Machine-learning estimates for known or invented materials

| Formula | Symmetry | Case | Functional | Remark | Result |
|---|---|---|---|---|---|
| Hf1 Ni12 Zn3 | P4/mmm | - | ML-r2SCAN meta-GGA | - | Drude plasma frequency 3.4 eV |
| Bi2MgMnO6 | R3 | - | ML-r2SCAN+U | - | average electron effective mass 0.9 m_e |
| Bi1 In1 Se3 | R3m | In-site Sn (SnIn) | ML-r2SCAN+rVV10 with HSE06 band edges | further charges may be stable | charge-state transition level (+1/0) referenced to the VBM 0.8 eV |
| Ba1 Ca1 Pd1 | P2$_{1}$/c | - | ML-r2SCAN meta-GGA | without LO-TO splitting | highest Γ-point phonon frequency 170 cm⁻¹ |